Approximate values from a learned model for known or invented materials:

Formula	Symmetry	Theory	Total (electronic + ionic) dielectric constant
Mg6W2Se9O3	R-3	ML-r2SCAN and HSE06	16.0